Estimates for ideal, clean interfaces

- TiRe (100) on RuO2 (101): estimated r2SCAN+rVV10 work of separation W_sep 4.42 J/m²